Machine-learning estimates, not calculations

4H-SiC in P6₃mc, hexagonal, Au–As defect pair (AuSi–AsSi) by estimated HSE06 (remark: shallow levels aren't counted) => transition level above valence band (-1/-2) 2.5 eV
alpha-Al₂O₃ in R-3c, rhombohedral, F–Zr defect pair (Fᵢ–Zr_{Al}) by ML-predicted HSE06 (remark: shallow levels aren't counted) => transition level above valence band (0/-1) 6.59 eV
beta-Si₃N₄ in P6₃/m, hexagonal, Si–La defect pair (SiN–LaSi) by ML-HSE06 (remark: shallow levels aren't counted) => transition level above valence band (0/-2) 4.09 eV
wurtzite AlN, Fe–Be defect pair (FeAl–BeAl) by estimated HSE06 (remark: shallow levels aren't counted) => transition level above valence band (-1/-2) 3.94 eV
wurtzite GaN in P6₃mc, hexagonal, C–As defect pair (CGa–AsGa) by ML-predicted HSE06 (remark: shallow levels aren't counted) => transition level above valence band (+3/+1) 1.79 eV
rutile SnO₂ in P4₂/mnm, tetragonal, P–Ge defect pair (PSn–GeSn) by ML-estimated HSE06 (remark: shallow levels aren't counted) => transition level above valence band (+2/+1) 0.34 eV
monoclinic HfO2 in P21/c, In on Hf's site next to P on Hf's site by surrogate HSE06 (remark: shallow levels aren't counted) => transition level above valence band (+1/0) 0.63 eV
2H-MoS2 in P63/mmc, Cl on S's site next to interstitial C by ML-predicted HSE06 (remark: shallow levels aren't counted) => transition level above valence band (+2/+1) 0.13 eV
monoclinic ZrO₂ in P2₁/c, monoclinic, Sr–As defect pair (SrZr–AsO) by surrogate HSE06 (remark: shallow levels aren't counted) => transition level above valence band (+1/0) 2.59 eV
α-quartz SiO₂, Sb–Mg defect pair (SbSi–MgSi) by estimated HSE06 (remark: shallow levels aren't counted) => transition level above valence band (-1/-3) 6.53 eV
zircon-type HfSiO₄, Fe–W defect pair (Feᵢ–W_{Hf}) by ML-predicted HSE06 (remark: shallow levels aren't counted) => transition level above valence band (+5/+4) 0.88 eV